Estimates for ideal, clean interfaces

Within estimated r²SCAN+rVV10, Fddd silver sulfate (011) deposited on P21/m titanium trisulfide (10-1) is found to have a work of separation of 0.6 J/m².
Within estimated r²SCAN+rVV10, P4/mbm Nb3Si2(111) deposited on P42/mnm molybdenum dioxide (101) is found to have a work of separation of 3.4 J/m².
Pm-3m ScRh3(100) deposited on P-6m2 niobium nitride (10-11) was studied in estimated r²SCAN+rVV10, where its work of separation equals 4.6 J/m².
Within estimated r²SCAN+rVV10, Pm-3m YB6(110) on Fm-3m HfO2(110) (remark: this method failed a lab check: work of separation) is found to have a work of separation of 1.6 J/m².
Within estimated r²SCAN+rVV10, Fd-3m HfW2(111) on P21/m Ir4Si5(001) is found to have a work of separation of 4.6 J/m².
P4/mcc niobium tetratelluride (111) deposited on Pnma BaCu2Se2(001) was studied in estimated r²SCAN+rVV10 (remark: this method failed a lab check: work of separation), where its work of separation equals 0.7 J/m².
Within estimated r²SCAN+rVV10, R-3m arsenic(0001) deposited on Fm-3m rubidium fluoride (100) (remark: this method failed a lab check: work of separation) is found to have a work of separation of 0.2 J/m².
Within estimated r²SCAN+rVV10, Ni(111) on Ti2N(111) (anti-rutile structure) (remark: this method has passed no lab check, and failed one on pairs that react) is found to have a work of separation of 3.7 J/m².
Within estimated r²SCAN+rVV10, F-43m gallium phosphide (111)B deposited on F-43m aluminum arsenide (111)B is found to have a work of separation of 1.7 J/m².
Within estimated r²SCAN+rVV10, F-43m zinc selenide (110) deposited on C2/m calcium orthovanadate (201) is found to have a work of separation of 0.6 J/m².
Pm-3m ThRh3(110) deposited on Fd-3m zinc aluminate (110) was studied in estimated r²SCAN+rVV10 (remark: this method failed a lab check: work of separation), where its work of separation equals 2 J/m².
Cmcm YGe3(010) deposited on R-3m Ba3As2O8(01-12) was studied in estimated r²SCAN+rVV10 (remark: this method failed a lab check: work of separation), where its work of separation equals 1.1 J/m².
Within estimated r²SCAN+rVV10, the lead(001)/Re-terminated rhenium diboride-structured rhenium diboride (0001) interface (remark: this method has passed no lab check, and failed one on pairs that react) is found to have a work of separation of 2.4 J/m².
Within estimated r²SCAN+rVV10, P63/mmc ZrNi3(0001) deposited on F-43m gallium antimonide (100) (remark: this method failed a lab check: work of separation) is found to have a work of separation of 2.5 J/m².
Within estimated r²SCAN+rVV10, I4/mcm dinickel boride (110) deposited on P3121 tellurium(10-10) (remark: this method failed a lab check: work of separation) is found to have a work of separation of 2.7 J/m².
Within estimated r²SCAN+rVV10, F-43m beryllium telluride (111)A deposited on Fddd RuGa2(001) is found to have a work of separation of 1.4 J/m².
Within estimated r²SCAN+rVV10, P63/mmc ruthenium(0001) deposited on P4/nmm indium bismuthide (001) is found to have a work of separation of 2.2 J/m².
the lead(001)/alumina(11−20) (corundum type) interface was studied in estimated r²SCAN+rVV10 (remark: this method failed a lab check: a work of adhesion's change between two substrates), where its work of separation equals 0.5 J/m².
P-62m sodium peroxide (10-10) deposited on I4/mcm cesium azide (112) was studied in estimated r²SCAN+rVV10, where its work of separation equals 0.9 J/m².
Pmmn TaNi3(001) deposited on Fm-3m silver(100) was studied in estimated r²SCAN+rVV10, where its work of separation equals 2.7 J/m².
Pnma NiSi(111) on Cmmm Nb5B6(010) was studied in estimated r²SCAN+rVV10, where its work of separation equals 4.8 J/m².
I4/mmm La2BiO2(103) on P63/mmc BaAgSb(11-20) was studied in estimated r²SCAN+rVV10 (remark: this method failed a lab check: work of separation), where its work of separation equals 0.8 J/m².
Within estimated r²SCAN+rVV10, P63mc lead iodide (0001) [4H polytype] deposited on I-42d CuPN2(100) is found to have a work of separation of 0.5 J/m².
Within estimated r²SCAN+rVV10, Pm-3n trivanadium silicide (111) deposited on F-43m gallium nitride (111)A (remark: this method failed a lab check: work of separation) is found to have a work of separation of 4.5 J/m².